Properties predicted by machine learning for known or invented materials.

[ML-r²SCAN+rVV10] W(110) on SiC(11−20) (4H structure): interfacial spacing d = 1.9 Å
[ML-r²SCAN+rVV10] Fe (110) coating on NbB (010) (CrB structure): interfacial spacing d = 2.1 Å
[ML-r²SCAN+rVV10] NiAl(110) on Zr-ended CaZrO3(010) (orthorhombic perovskite structure): interfacial spacing d = 2.1 Å
[ML-r²SCAN+rVV10] Os (0001) coating on LaInO3 (001) (orthorhombic perovskite structure): interfacial spacing d = 1.6 Å
[ML-r²SCAN+rVV10] Sr (111) coating on Al2O3 (01−12) (corundum structure): interfacial spacing d = 2.0 Å
[ML-r²SCAN+rVV10] Ga (010) coating on SrVO3 (110) (cubic perovskite structure): interfacial spacing d = 1.5 Å
[ML-r²SCAN+rVV10] Rh (001) coating on ZnTiO3 (10−14) (ilmenite structure): interfacial spacing d = 1.4 Å
[ML-r²SCAN+rVV10] Pd (001) coating on AlN (11−20) (wurtzite structure): interfacial spacing d = 1.9 Å
[ML-r²SCAN+rVV10] CuPd (110) coating on Nb2C (01−11) (anti-CdI2 structure): interfacial spacing d = 2.1 Å
[ML-r²SCAN+rVV10] Rh (111) coating on Zr-terminated CaZrO3 (010) (orthorhombic perovskite structure): interfacial spacing d = 2.0 Å
[ML-r²SCAN+rVV10] Pt(111) on Mo-ended Mo2B(001) (CuAl2 structure): interfacial spacing d = 2.2 Å
[ML-r²SCAN+rVV10] CuAu (101) coating on CeO2 (111) (fluorite structure): interfacial spacing d = 2.0 Å
[ML-r²SCAN+rVV10] CuAu (101) coating on LiGaO2 (010) (β-NaFeO2 structure): interfacial spacing d = 2.0 Å
[ML-r²SCAN+rVV10] Cr(110) on BaO-ended BaTiO3(001) (cubic perovskite structure): interfacial spacing d = 2.5 Å
[ML-r²SCAN+rVV10] V(110) on Ta2Si(112) (CuAl2 structure): interfacial spacing d = 1.9 Å
[ML-r²SCAN+rVV10] Pt (111) coating on HfN (001) (rock salt structure): interfacial spacing d = 2.3 Å
[ML-r²SCAN+rVV10] Cr (110) coating on La2O3 (0001) (A-type sesquioxide structure): interfacial spacing d = 1.4 Å
[ML-r²SCAN+rVV10] Os (0001) coating on WO2 (111) (tugarinovite structure): interfacial spacing d = 2.0 Å
[ML-r²SCAN+rVV10] Pt (001) coating on MoSi2 (101) (molybdenum disilicide structure): interfacial spacing d = 1.5 Å
[ML-r²SCAN+rVV10] Re(0001) on SrO(001) (rock salt structure): interfacial spacing d = 2.6 Å
[ML-r²SCAN+rVV10] Ag (001) coating on RhSi (001) (FeSi structure): interfacial spacing d = 2.1 Å
[ML-r²SCAN+rVV10] AgMg (110) coating on La2SiO5 (100) (X1 oxyorthosilicate structure): interfacial spacing d = 2.4 Å
[ML-r²SCAN+rVV10] Pt (001) coating on HfC (001) (rock salt structure): interfacial spacing d = 2.1 Å
[ML-r²SCAN+rVV10] Ta(110) on InTaO4(−111) (wolframite structure): interfacial spacing d = 1.2 Å